Predictions of a model fitted to DFT for materials that may not exist.

1. TmAu(100) (Pm-3m) covered by silver(100) (Fm-3m): ML-r2SCAN+rVV10 (remark: this method failed a lab check) work of separation 2.56 J/m²
2. silicon nitride (10-10) (P63/m) covered by calcium(110) (Fm-3m): ML-r2SCAN+rVV10 (remark: this method failed a lab check) work of separation 2.94 J/m²
3. zinc selenide (100) (F-43m)/PbTi3O7(001) (P21/m): ML-r2SCAN+rVV10 with HSE06 band edges valence offset (film less substrate) 1.38 eV
4. amorphous Hf65Zr28Sr7 oxide: ML-r2SCAN (remark: a learned potential made the glass) static dielectric constant 19.8
5. Ag2GeS3 (space group Cmc21), Ga_Ge center: an ML model of the study of a defect (r2SCAN, against HSE06's band edges) (remark: further charges may be stable) defect's formation energy in mid-gap, under the growth that favours it 0.33 eV
6. La2CoTiO6 (space group R-3m): ML-r2SCAN+U shear modulus 66 GPa
7. Pt (space group Fm-3m), dilute Ba solute: ML-r2SCAN heat of solution from its element 1.43 eV
8. Cs6AuMg (space group Amm2), (011)-oriented surface: ML-r2SCAN+rVV10 surface energy 0.12 J/m²
9. junction between NaTa0.5Nb0.5O3 and LaAl0.75Y0.25O3, coherently strained to (001)-oriented BaHf0.5Sn0.5O3: an ML model of a dielectric-dependent hybrid+SOC (remark: this method failed a lab check) electron barrier from the first layer into the second 2.48 eV
10. IrSb2O5 (space group Pmmn): ML-HSE06 predicted band gap 0.00 eV
11. non-crystalline Se0.58Te0.2Ge0.15Sb0.07: ML-r2SCAN with HSE06's shift (remark: a learned potential made the glass; this method failed a lab check) predicted Tauc gap 1.22 eV
12. silver(100)–1L zirconium trisulfide interface: ML-r2SCAN+rVV10 with HSE06 band edges (remark: this method failed a lab check) electron barrier 0.09 eV
13. non-crystalline silicon tantalum zirconium oxynitride (Si0.63Ta0.29Zr0.08O1.028N0.745): ML-r2SCAN (remark: a learned potential made the glass) static dielectric constant 10.8
14. InCuNi3Sn12Rh3 (space group C2/m): ML-r2SCAN predicted band gap 0.00 eV
15. monolayer GeS on NiAl(110): ML-r2SCAN+rVV10 with HSE06 band edges (remark: this method failed a lab check) electron barrier 1.15 eV
16. non-crystalline S0.92As0.08: ML-r2SCAN+D3 (remark: a learned potential made the glass) formation energy 0.01 eV/atom
17. non-crystalline silicon boron oxynitride (Si0.84B0.16O0.289N1.087): ML-r2SCAN+rVV10 (remark: a learned potential made the glass) density 2.84 g/cm³
18. orthorhombic zirconium phosphate tungstate, Cl_O center: ML-HSE06 (remark: further charges may be stable) transition level above valence band (+1/0) 3.77 eV
19. junction between CaSn0.5Ti0.5O3 and Na0.5Ag0.5Nb0.25Sb0.75O3, coherently strained to (001)-oriented GdScO3: an ML model of a dielectric-dependent hybrid+SOC (remark: this method failed a lab check) hole barrier from the first layer into the second -0.71 eV
20. strontium(001)/fluorite-structured calcium fluoride (111) stack: ML-r2SCAN+rVV10 with HSE06 band edges electron barrier 1.48 eV
21. NaI (sodium iodide) (space group P-3m1), (0001)-oriented surface: ML-r2SCAN+rVV10 ionization energy 6.82 eV
22. non-crystalline B0.41Si0.3Ca0.16Al0.13O1.57: ML-r2SCAN+rVV10 (remark: a learned potential made the glass) formation energy -2.90 eV/atom
23. TlPu2F11 (space group Cc): ML-r2SCAN hole mass 27.5 m_e
24. Ir(001) on V2O5(001) (shcherbinaite structure): ML-r2SCAN+rVV10 with HSE06 band edges electron barrier 0.46 eV
25. a-La0.66As0.18Ge0.16: ML-r2SCAN with HSE06's shift (remark: a learned potential made the glass; this method failed a lab check) predicted Tauc gap 2.18 eV
26. La18Zn22Ga3As16W (space group P1): ML-r2SCAN formation energy -0.92 eV per atom
27. AlAs (aluminium arsenide) (space group F-43m), V_Al migration, ion charge: 3, path: the easiest: ML-r2SCAN on a learned potential's paths migration barrier 1.78 eV
28. KGe3H3O3 homobilayer: ML-r2SCAN+rVV10 (remark: this method failed a lab check) work of separation 0.294 J/m²
29. Ta4IrGa (space group P21/m): ML-PBEsol+SOC phonon-limited resistivity at 300 K 65 μΩ cm
30. Ti2Pd3 on GaN(0001): ML-r2SCAN with HSE06 band edges (remark: this method failed a lab check) electron barrier 0.58 eV
31. KTh2(PO4)3 (potassium dithorium phosphate) (space group P213): ML-r2SCAN formation energy -3.10 eV per atom
32. InNb2Sn (space group R-3m), (0001)-oriented surface: ML-r2SCAN work function 4.62 eV